Predictions of a model fitted to DFT for possibly hypothetical materials (not calculations):

GePtZn6 (Pmm2) | ML-r2SCAN meta-GGA | interband ε<sub>2</sub> at 1.5 eV 30.9
BaPt<sub>4</sub>Si<sub>4</sub> (I4/m, #87) | ML-r2SCAN meta-GGA | interband ε<sub>2</sub> at 1.5 eV 10.4